Learned estimates of DFT results for known or invented materials (not first-principles results):

Compound  Space group  System  Method  Remark  Result
orthorhombic Cr3Fe4V  #47  -  ML-r2SCAN meta-GGA  -  predicted VBM–CBM gap 0.00 eV
tetragonal CuLa2Ge2  #127  -  ML-r2SCAN meta-GGA  -  modulus of rigidity (G) 36.2 GPa
ZrW2  Imma  -  ML-r2SCAN meta-GGA  -  resistivity ρ at 300 K 12.1 μΩ·cm
Mg2SrTeO6  R-3  Mg vacancy, in the growth that favours it most  ML-r2SCAN with HSE06 band edges  further charges may be stable  formation energy (E_F = E_g/2) 2.50 eV
AlPO4  I41/amd  F on O's site  ML-HSE06 hybrid DFT  further charges may be stable  E(0/+1) - E_VBM 4.72 eV
TbAgAl  Imm2  (021) surface  ML-r2SCAN meta-GGA  -  γ_surf 1.26 J/m²
hexagonal V4C3Te  #194  Te_C + C_Te antisite pair, charge: 0  ML-r2SCAN meta-GGA  -  formation energy of a pair of neighbouring anti-site defects 5.70 eV
glassy Al21.6Si14.4Ti1.9O55.8N6.2  -  -  ML-r2SCAN meta-GGA  a learned potential made the glass  per-atom formation energy -2.83 eV/atom
Mn3Cu7Sn7Bi3  Immm  -  ML-r2SCAN meta-GGA  -  predicted VBM–CBM gap 0.00 eV
cubic TaCs2Br6  #225  -  ML-r2SCAN+rVV10  -  formation energy -1.57 eV/atom
KBaIn2Nb4O12  R-3m  -  ML-r2SCAN meta-GGA  -  B_0 177 GPa
triclinic Ti4Li8O11  #1  calculated at 300 K  ML-r2SCAN+U  -  lattice thermal conductivity without isotope scattering 4.2 W/m·K
Ho2S3  P21/m  at 300 K  ML-r2SCAN+rVV10  -  lattice thermal conductivity without isotope scattering 3.3 W/m·K
(010) orthorhombic WMg3N4 surface  #31  -  ML-DFT-LDA  -  γ_surf 1.38 J/m²
InTaZr2N4  P-3m1  -  ML-r2SCAN meta-GGA  -  modulus of rigidity (G) 91 GPa
AgInSe2(110)/AlSb(110) stack  -  -  ML-r2SCAN+rVV10  this method failed a lab check  interfacial work of separation 1.18 J/m²